LiCoO2 (LCO) (#1) by ML-HSE06 → ε_inf 5.1
AgRuF6 (#148), Co incorporated on the Ru sublattice (CoRu) by ML-r2SCAN with HSE06 band edges (remark: further charges may be stable) → transition level ε(0/+1) measured from the VBM 0.5 eV
V5Se4 (I4/m), (110) surface by ML-RPBE → energy of hydrogen adsorption with the revised Perdew–Burke–Ernzerhof (RPBE) functional 0.5 eV
Rb2Cs2P2S6 (C2/m) by ML-r2SCAN+rVV10 → electron band mass 0.7 m_0
ScPt3 (100) covered by hexagonal MoTe2 (0001) by ML-r2SCAN+rVV10 (remark: this method failed a lab check) → work of separation 1.5 J/m^2
HgZnP2O7(11-1) surface (#5) by ML-r2SCAN → VBM depth below vacuum 7.6 eV
SrAlBO4 (Cm) by ML-r2SCAN → hole mass 3.0 m_0
ZrO2–Ru3Sr interface by ML-r2SCAN (remark: a learned potential made the glass; this method failed a lab check) → Φ_m,eff 3.6 eV
Si3As4 (#227), Si vacancy (VSi) by ML-HSE06 (remark: further charges may be stable) → acceptor ionization energy (-1/0) 0.5 eV
KMnI4 (P-1) by ML-r2SCAN+U+rVV10 → hole mass 1.5 m_0
WMo2Se2S4 (#156), Se vacancy (VSe), defect formation energy minimized over growth conditions by ML-r2SCAN+rVV10 with HSE06 band edges (remark: further charges may be stable) → formation energy (E_F = E_g/2) 1.6 eV
BeFeAlO4 (Imma), at 300 K by ML-r2SCAN+U → isotope-pure lattice thermal conductivity (LTC) 25 W m-1 K-1
Na2ZrO3 (sodium zirconate) (#36) by ML-r2SCAN → shear modulus G 26 GPa
Al4Ga3Cu3Si4Pd2 (#123) by ML-r2SCAN → compression modulus 113 GPa
CaHgHf2O6 (#94) by ML-r2SCAN → estimated E_g 2.8 eV
La3Bi on amorphous Al2O3 by ML-r2SCAN (remark: a learned potential made the glass; this method failed a lab check) → Φ_m,eff 3.4 eV
Sb (0001)/BaO (001) by ML-r2SCAN+rVV10 with HSE06 band edges → n-type SBH 2.2 eV
CoNi3Ge4 (#11) by ML-r2SCAN, from the Fermi surface → mean intraband plasma frequency 3.9 eV
Ag (111)/Zr3GeO8 (101) contact by ML-r2SCAN+rVV10 with HSE06 band edges (remark: this method failed a lab check) → n-type SBH 2.3 eV
Mo5Mn6Si8 (#62) by ML-r2SCAN → plasma frequency ω_p 1.5 eV
Y3Zn2Ga12Sn8Ir6 (#156) by ML-r2SCAN → plasma frequency ω_p 3.1 eV
Ta (110)/corundum-type In2O3 (11−20) by ML-r2SCAN+rVV10 with HSE06 band edges → n-type SBH -0.7 eV
ZnAlNi14 (#123) by ML-r2SCAN → plasma frequency ω_p 5.0 eV
non-crystalline S73Te12As8Si7 by ML-r2SCAN+D3 (remark: a learned potential made the glass) → formation energy per atom -0.1 eV atom⁻¹
Cs3Hg2Cl2F5 (#139) by ML-r2SCAN+rVV10 → electron band mass 0.5 m_0
BiAlIr2S6 (#11), Pb incorporated on the Bi sublattice (PbBi) by ML-r2SCAN with HSE06 band edges (remark: further charges may be stable) → acceptor ionization energy (-1/0) 0.1 eV
ScTaO4 (P2/c), Mn on Sc's site, in the growth that favours it most by ML-r2SCAN with HSE06 band edges (remark: further charges may be stable) → formation energy (E_F = E_g/2) 0.1 eV
MgZn2S3 (Cc) by ML-r2SCAN and r2SCAN+rVV10 → total (electronic + ionic) dielectric constant 8
Ba4Hf4PN7 (#129) by ML-r2SCAN+rVV10 → hole mass 0.8 m_0
non-crystalline Al2O3-ZrO2-Ta2O5-PbO (molar ratio 53.7:24.4:8.9:13) by ML-r2SCAN with HSE06's shift (remark: a learned potential made the glass; this method failed a lab check) → estimated optical band gap (Tauc) 4.9 eV
β-(Al0.375Ga0.625)2O3/β-(Al0.75In0.25)2O3 interface grown on β-Al0.25Ga1.75O3(001) by an ML model of a dielectric-dependent hybrid + SOC (remark: this method failed a lab check) → conduction band offset of β-Al1.5In0.5O3 with respect to β-Al0.75Ga1.25O3 0.1 eV
AlGaAs2 (001)–V3Pt interface by ML-r2SCAN → interfacial energy σ 1.0 J/m^2